According to ML-RPBE, AgTi3Te6(10-10) [P-31m] has an adsorption energy of N by RPBE of -0.09 eV.